Values estimated by a neural network for materials that may not exist:

With an ML model of the study of adsorption in HSE06 (starting from r2SCAN+rVV10's structures), we obtain for a Cl1 Ga1 Te3 Ti1(0001) slab in No. 164 a HSE06-calculated hydrogen adsorption energy ΔE_H of 0.20 eV.

Calculations on Ga5As3S3 in Pmm2 with ML-r2SCAN yield a κL (avg., isotopically pure, 300 K, r2SCAN-BTE) of 13.1 W/(m·K).

Calculations on a F12 Mg1 N1 O1 Tc3(010) slab in No. 8 with ML-r2SCAN+rVV10 yield a γ_surf of 0.54 J m⁻².

Calculations on HfGe on 3C-SiC(001) with ML-r2SCAN yield an areal energy density of the interface of 2.00 J m⁻².

With ML-r2SCAN+rVV10, we obtain for Fm-3m Li2O(111) on P63/mmc CuAlO2(11-20) (remark: this method failed a lab check) a separation work of 1.13 J m⁻².

Calculations on amorphous Si63Y22La15 oxynitride with 40% N with ML-HSE06 (remark: a learned potential made the glass) yield an estimated E_gap (incl. tail states) of 4.33 eV.

With ML-r2SCAN with HSE06 band edges, we obtain for nitrogen at the oxygen position (N_O) in Ag1 Al2 Cu1 O4 in No. 187 (remark: further charges may be stable) a donor level (+1/0) above Ev of 0.01 eV.

Calculations on a H2 O4 Sc1 Yb1(10-2) slab in No. 2 (from the bulk band edges) with ML-r2SCAN yield an ionization potential (IP) of 5.72 eV.

With an ML model of a dielectric-dependent hybrid + spin-orbit coupling, we obtain for the β-(InxGa1−x)2O3 (x = 0.25)/β-AlInxGa1−xO3 (x = 0.5) heterojunction, coherently strained to (−201)-oriented β-Ga2O3 (remark: this method failed a lab check) a conduction band step from β-In0.5Ga1.5O3 to β-AlIn0.5Ga0.5O3 of 0.45 eV.

Calculations on B7 Fe6 O24 in No. 2 with ML-r2SCAN+U yield an electron effective mass of 6.8 m0.

With ML-HSE06 + spin-orbit coupling, we obtain for the GaAs1−xSbx (x = 0.875)/AlP1−xSbx (x = 0.6875) heterojunction, coherently strained to (001)-oriented GaSb (remark: this method failed a lab check) a valence band step from AlP0.3125Sb0.6875 to GaAs0.125Sb0.875 of 0.51 eV.

With ML-r2SCAN, we obtain for an Ir12 P7 Zr2(10-10) slab in No. 174 a γ_surf of 1.57 J m⁻².

With ML-HSE06, we obtain for Bi2CdO4 in P-1 an estimated band gap of 3.44 eV.

Calculations on a Cmc21 Bi2SiO5(110)/P4/mmm TaRu(110) junction, lattice match 2 with ML-r2SCAN+rVV10 (remark: this method failed a lab check) yield a separation work of 3.04 J m⁻².

Calculations on the Sn-terminated orthorhombic perovskite-type CaSnO3(010)/Zn(0001) interface with ML-r2SCAN+rVV10 (remark: this method failed a lab check) yield an ideal work of separation (W_sep) of 1.08 J m⁻².

Calculations on ML PdSe2 contacted by Fe(110) with ML-r2SCAN+rVV10 yield an ideal work of separation (unrelaxed) of 3.82 J m⁻².

With ML-r2SCAN, we obtain for Cr1 Tb3 Te6 in No. 58 an electron effective mass of 0.44 m0.

With ML-HSE06 + spin-orbit coupling, we obtain for the Zn0.875Mg0.125S0.4375Se0.3125Te0.25/GaAs heterojunction, coherently strained to (001)-oriented InP (remark: this method failed a lab check) a valence band step from GaAs to Zn0.875Mg0.125S0.4375Se0.3125Te0.25 of -0.78 eV.

Calculations on Co7 Rh1 in No. 2 with ML-r2SCAN yield an estimated band gap of 0.00 eV.

Calculations on AlPoI in P21/c with ML-r2SCAN+rVV10 yield an estimated band gap of 2.52 eV.

Calculations on Hf3 O24 P6 Pt1 Sn2 in No. 1 with ML-r2SCAN+U and HSE06 yield a static dielectric constant κ of 11.6.

With ML-r2SCAN+rVV10, we obtain for Ir(111) on In2O3(11−20) (corundum structure) (remark: this method failed a lab check) an ideal work of separation (W_sep) of 1.85 J m⁻².

With ML-r2SCAN, we obtain for Co2 P3 S8 Si3 Y19 in No. 10 a rigidity modulus of 51 GPa.

Calculations on Sr3Ni6Sb4As2 in R3m with ML-r2SCAN yield a bulk elastic modulus of 72 GPa.